Machine-learning estimates

When Ge2LiN3 [No. 36] is calculated with ML-r2SCAN meta-GGA, the effective mass of electrons is 0.31 m_e.
We ran ML-r2SCAN with HSE06 band edges on CaAg on β-Ga2O3(-201) (remark: this method failed a lab check) and found that its n-type Schottky barrier is -0.22 eV.
We ran ML-HSE06 hybrid DFT on As0.2Se0.61S0.19 glass (remark: a learned potential made the glass) and found that its predicted Eg (without band tails) is 2.28 eV.
We ran ML-RPBE on the (110) surface of Er3Zn10Si3Ni3 [Ima2] and found that its O adsorption energy (RPBE) is -1.47 eV.